Estimates, from a fitted model

# ML-estimated static permittivity; ML-estimated volume per atom V₀ [Å³ per atom]; ML-estimated Debye temperature Θ_D [kelvins]; ML-estimated melting temperature [K]; ML-estimated E_g [eV]
FeO₇RbV₂ | 12, 15.41, 360, 1250, 1.7
La3ScSi2O10 | 15, 13.56, 470, 2167, 6.1
KLi2B6ClO10 | 5.8, 11.35, 550, 1149, 7.1
ytterbium titanium tin oxide (Yb₂TiSnO₆) | 46, 12.67, 400, 1886, 2.3
copper palladium fluoride (Cu₀.₁Pd₀.₉F₄) | 5.1, 12.79, 250, 550, 1.9
K3AlO3 | 8, 17.46, 350, 1244, 4.5
strontium hafnium oxide (Sr₄Hf₃O₁₀) | 27, 14.25, 480, 2739, 5.7
bismuth scandium iodide (Bi₀.₇Sc₀.₃I₃) | 9, 42.2, 110, 717, 1.8
potassium niobium selenide (K₃NbSe₄) | 8, 32.5, 160, 1061, 2.5
beryllium nickel mercury sulfide (Be₂NiHgS₄) | 13, 16.83, 300, 1275, 1.5
ytterbium nickel oxide (YbNi₂O₅) (No. 55) | 16, 10.36, 420, 1635, 0.79
Cr₂GaKO₈ | 7.3, 14.85, 330, 1024, 2.3
NaS3Br | 7.8, 25.8, 180, 457, 2.5
CoTi2PdO6 | 19, 10.65, 490, 1625, 1.8
titanium silver sulfide (TiAgS₂) | 28, 18.05, 270, 1367, 0.70
CsTaO3 | 130, 17.42, 260, 1673, 3.9